Estimates for ideal, clean interfaces

Q: What does surrogate r²SCAN+rVV10 give for rhombohedral Sb(0001) deposited on β′-NbRu(110)?
A: The work of separation (WoS) is 2.1 J/m2.

Task: estimate the surrogate r²SCAN+rVV10 result for orthorhombic PtGe(011) deposited on α-Ti2Se(010).
Answer: work of separation (WoS) 2.9 J/m2

Task: estimate the surrogate r²SCAN+rVV10 result for tetragonal TmOI(001) deposited on tetragonal Ba2CaWO6(001).
Answer: work of separation (WoS) 0.4 J/m2

Task: estimate the surrogate r²SCAN+rVV10 result for orthorhombic ScGe(010) deposited on hexagonal NdGa2(10-11).
Answer: work of separation (WoS) 1.9 J/m2

Task: estimate the surrogate r²SCAN+rVV10 result for MgB2(10−11) (aluminium diboride structure) with a Sr(001) overlayer (remark: this method has passed no lab check, and failed one on pairs that react).
Answer: interfacial cleavage energy 1.6 J/m2

Q: What does surrogate r²SCAN+rVV10 give for β′-TaRu(101) deposited on hexagonal LaGa2(10-12)?
A: The work of separation (WoS) is 2.8 J/m2.

Q: What does surrogate r²SCAN+rVV10 give for rhombohedral KPrO2(10-14) deposited on rhombohedral Sb2Te3(0001)?
A: The work of separation (WoS) is 0.5 J/m2.

Task: estimate the surrogate r²SCAN+rVV10 result for cubic HoTe(100) deposited on cubic CaO(100) (remark: this method failed a lab check: work of separation).
Answer: work of separation (WoS) 0.5 J/m2